Compound  Space group  Method  Estimated band gap with spin-orbit coupling [eV]
trigonal AcCdGeH  No. 156  ML-DFT (r2SCAN)  0.55
Rb2Ge4O9  C2/m  ML-DFT (r2SCAN)  3.80
monoclinic Au₃ZrTe₂F₆  No. 12  ML-r2SCAN+U+rVV10  0.04
Al5Si2Bi  I4/mcm  ML-DFT (r2SCAN)  0.00
tetragonal Zr₂PtGa₂  No. 127  ML-DFT (r2SCAN)  0.00
Li2ZrSi2O7  P21/c  ML-hybrid DFT (HSE06)  6.77
triclinic Ba₂(S₂O₅)(SO₃)  No. 2  ML-hybrid DFT (HSE06)  5.29
rhombohedral TaHS₂  No. 160  ML-r2SCAN+rVV10  2.08